# Approximate values from a learned model for known or invented materials (not simulated directly)

Within ML-r2SCAN+rVV10, amorphous W29Ti27Ga23Zr21 oxide (remark: a learned potential made the glass) is found to have an elastic modulus of 76 GPa.
Within ML-DFT (r2SCAN), Ag₃AuSc₂ (Fmmm) is found to have a bulk modulus K of 97 GPa.
Within ML-hybrid DFT (HSE06), CsClHfTe₃ (Cmcm) is found to have an estimated energy band gap of 0.48 eV.
TiFeLaSrO₆ (Pc) was studied in ML-hybrid DFT (HSE06), where its ε_∞ equals 5.13.
Within ML-DFT (r2SCAN), the (010) InHf₂N surface (Cmcm) is found to have a surface formation energy of 1.32 J m-2.
Within ML-DD-RSH-CAM, hydrogen at an interstitial site (Hᵢ) in VGa₃O₆ (Pna2₁) (remark: further charges may be stable) is found to have an E(+/0) - E_VBM of 3.22 eV.
Pb(111) on pseudobrookite-type Ta₃N₅(011) was studied in ML-r2SCAN+rVV10 with HSE06 band edges, where its n-type Schottky barrier equals 0.00 eV.
Within ML-r2SCAN+rVV10 with HSE06 band edges, the cubic MgAu(110)/cubic MgS(100) interface, fit 2 (remark: this method failed a lab check) is found to have an n-type Schottky barrier of 1.38 eV.